Estimated by a model fitted to DFT

formula  symmetry  system  method  diffusion barrier [eV]
SiC  P63mc  Ca_i carrying total charge +2, 4H  ML-predicted r2SCAN  2.42